ML-HSE06 gives NdSeF (space group Pm-3m) an electronic permittivity of 5.88.
ML-HSE06 predicts that Zn3GeTe2F6 (space group C2) has an electronic permittivity of 4.11.
ML-r²SCAN predicts that LaO(OH) (lanthanum hydroxide oxide) (space group Pnma) has an electronic permittivity by r2SCAN of 3.64.
ML-HSE06 predicts that Ba2 Fe1 O5 Sb1 (space group Pnma) has an electronic permittivity of 4.15.
ML-r2SCAN and r2SCAN+rVV10 gives Ir1 Rh1 S4 Sb2 Se4 (space group P1) an electronic permittivity of 12.7.
ML-r²SCAN gives Ba1 H12 Mg3 V2 (space group I-4m2) an electronic permittivity of 5.23.
ML-r²SCAN predicts that La3ScAl2O9 (space group P-3c1) has an electronic permittivity by r2SCAN of 4.50.
ML-HSE06 gives Co1 F8 Sc2 (space group C2/c) an electronic permittivity of 2.41.